Machine-learning estimates, not calculations

m-hafnia, nearest-neighbor Re_Hf–Ba_Hf pair
functional: ML-estimated HSE
remark: shallow levels aren't counted
E(1+/0) - E_VBM: 2.4 eV